In place of calculations or measurements, all entries below give a machine-learned model's estimate of what the named method would yield. Some random noise has been added.

For a vacant site bordered by three Se in substitutional positions in diamond-cubic Ge (Fd-3m) after capturing one Co atom in an interstitial position, the surrogate HSE06 attachment energy (one extra neutral interstitial joining a neutral cluster, positive if bound) is 2.1 eV.
Based on surrogate r²SCAN+rVV10, the relaxed work of separation for the Au(001)/IrO2(101) interface with 13.3 Mg atoms per square nanometre (remark: this method has passed no lab check, and failed one on pairs that react) is estimated at 3.2 J m-2.
Within the surrogate r²SCAN approximation, the separation energy per unit area (after relaxation, impurity kept on the side that minimizes the energy) for the interface between Cr(110) and rutile-structured GeO2(110) containing O at 0.50 monolayer coverage (remark: not checked against measurements) takes the value 0.6 J m-2.
Surrogate HSE06 | Te on O's site next to interstitial Co in bixbyite In2O3 (Ia-3) | binding energy E_b (positive = bound) for neutral defects | 0.7 eV
The predicted minimum segregation energy (interface minus semiconductor interior, at the most favourable site) for a single Co interstitial at the Si(001) face beneath a layer of VGe2 (remark: an idealized interface), using surrogate r²SCAN, is -1.7 eV.
In the case of an interstitial Li atom next to an interstitial Li atom in indium(III) phosphide, the E_b (energy released on pairing) for neutral defects from surrogate HSE06 is 0.8 eV.
Modelling the NiAl(110)/WSi-terminated W5Si3(110) junction incorporating Mn at a coverage of 0.46 ML (remark: this method has passed no lab check, and failed one on pairs that react) with surrogate r²SCAN+rVV10, one finds that the relaxed separation work is about 3.69 J m-2.
The surrogate HSE06 number for the pairing energy for neutral pair from neutral constituents (positive = bound) of As on Ti's site next to interstitial Mn in tetragonal SrTiO3 (I4/mcm) is 0.93 eV.
Turning to CuPd(110) on YF3(001) with H at 10.3 atoms per nm² trapped beneath the film (remark: this method failed a lab check: a work of adhesion's change between two substrates), the surrogate r²SCAN+rVV10 relaxed interfacial work of separation amounts to 0.6 J m-2.
System: N at a site normally held by Si at the interface that SiGe(001) forms with Tl (remark: an idealized interface); functional: surrogate r²SCAN; segregation energy (energy change on moving the dopant from inside the semiconductor to its most stable interface site): -1.2 eV.
Method: surrogate HSE06; property: association energy for neutral defects (isolated defects minus complex); structure: a vanadium interstitial defect paired with a Ti interstitial defect in Si; value: 1.4 eV.
The surrogate HSE06 complex binding energy (positive = bound) for neutral defects for a pair made of Si at the La position and the Ru interstitial in A-lanthanum sesquioxide is 0.9 eV.
Note that the surrogate HSE06 cluster binding energy (isolated neutral vacancy and dopants minus the neutral cluster) for a dopant-vacancy complex of composition Sn2As2V in silicon-I is about 5.23 eV.
The short answer is that the surrogate r²SCAN bulk-to-interface segregation energy for the Ru_i defect at the plane of contact between Gd3Si5 and SiGe(001) (remark: an idealized interface) is -2.49 eV.
